These calculated values have been blurred a little, so none is exact.

In the approximate HSE06 description of C on O's site next to Sn on Hf's site in monoclinic HfO2 (P21/c) (remark: the host may rearrange around C_O–Sn_Hf(+6); C_O–Sn_Hf(+6) may not be converged; the host may rearrange around C_O(+6); C_O(+6) may not be converged), the binding energy (Fermi level at the host's own trapped hole's level, positive = bound) is about -0.8 eV.
The value we adopt for the approximate HSE06 binding energy (E_F at the CBM, positive = bound) of a P substitutional on Si next to a F substitutional on O in sinoite (disilicon dinitride oxide) (remark: some electrons of F_O–P_Si(-4) may be the host's own; F_O–P_Si(-4) may not be converged; some electrons of P_Si(-3) may be the host's own) is 1.3 eV.
The binding energy (Si_C^× + F_i^• → (Si_C-F_i)^•, positive = bound) for the F interstitial next to Si on the C site in 4H-carborundum, according to approximate r2SCAN, is about 1.41 eV.
Using approximate HSE06, we find that the binding energy (F_O^• + N_O^••• → (F_O-N_O)^••••, positive = bound) for a N substitutional on O next to a F substitutional on O in rock-salt magnesium monoxide (remark: F_O–N_O(+4) may not be converged) is -0.7 eV.
For P on the In site next to P on the In site in zinc-blende indium monophosphide, we find the approximate HSE06 binding energy (E_F at the VBM, positive = bound) to be about -0.32 eV.
If you need the binding energy (Fe_Ga^• + In_Ga^× → (Fe_Ga-In_Ga)^•, positive = bound) for Fe on Ga's site next to In on Ga's site in β-Ga2O3 (C2/m), approximate r2SCAN gives 0.2 eV.
Q: What is the approximate HSE06 binding energy (N_O^••••• + Li_i^• → (N_O-Li_i)^••••••, positive = bound) for N on O's site next to interstitial Li in monoclinic HfO2 (P21/c) (remark: N_O–Li_i(+6) may not be converged; N_O(+5) may not be converged)? A: -0.4 eV.
The table lists the approximate HSE06 binding energy (E_F at the VBM, positive = bound) for a Te vacancy next to a Ga substitutional on Cd in sphalerite-type cadmium(II) telluride as about -0.6 eV.
For the Li interstitial next to a La substitutional on Hf in monoclinic hafnium dioxide (remark: some electrons of La_Hf–Li_i(-2) may be the host's own; some electrons of Li_i(-1) may be the host's own), the binding energy (La_Hf′ + Li_i′ → (La_Hf-Li_i)′′, positive = bound) at the approximate r2SCAN level of theory is 0.10 eV.
Result for an Al vacancy next to a Ge substitutional on Al in wurtzite aluminium nitride (remark: v_Al can rearrange into a lower defect), approximate PBE0 level, binding energy (Ge_Al^• + V_Al^• → (Ge_Al-V_Al)^••, positive = bound): -0.82 eV.
Next is a Zr substitutional on Ga next to a Ti substitutional on Ga in beta-gallia, where approximate HSE06 puts the binding energy (E_F at midgap, positive = bound) at about 0.00 eV.
The approximate HSE06 value of the binding energy (E_F at the CBM, positive = bound) for a La vacancy next to a Si substitutional on Al in rhombohedral lanthanum aluminum oxide (R-3c) is about 0.58 eV.
With exchange and correlation described by approximate r2SCAN, the binding energy (Ti_Hf′ + H_i^• → (Ti_Hf-H_i)^×, positive = bound) for the H interstitial next to a Ti substitutional on Hf in HfZrO4 (hafnium zirconate) (Pc, ordered alloy) is 0.63 eV.
